Values estimated by a neural network for known or invented materials (not simulated directly).

* amorphous Si25.3La7.5Zr4.9O43.6N18.7: ML-r2SCAN with HSE06's shift (remark: a learned potential made the glass; this method failed a lab check) estimated optical band gap (Tauc) 4.28 eV
* CaO3Ti (P4mm, No. 99): ML-DFT (r2SCAN) enthalpy of formation -3.41 eV per atom
* Ni3Sn4 deposited on InGaP2(110): ML-r2SCAN with HSE06 band edges (remark: this method failed a lab check) Schottky barrier Φ_n 0.93 eV
* PtBi5 (Cm), (001) surface: ML-RPBE E_vac − E_F 3.84 eV
* YHf2TaO8 (Immm): ML-PBE0 (remark: without LO-TO splitting) highest Γ-point phonon frequency 826 cm-1
* BaNiPtAl5 (Imm2), (101) surface: ML-DFT (r2SCAN) specific surface energy 1.25 J/m²
* Ca2Si2HgAs3P3 (Pmmm), Al on Ca's site, in the growth that favours it most: ML-r2SCAN with HSE06 band edges (remark: further charges may be stable) defect formation energy at mid-gap 1.60 eV
* InOSc (P4/mmm, No. 123): ML-DFT (r2SCAN) compression modulus 78 GPa